# Output of a DFT surrogate for materials that may not exist (not calculations)

CaFe2Si3Sr3Ta [P-4m2]
functional: ML-r2SCAN
bulk modulus: 36 GPa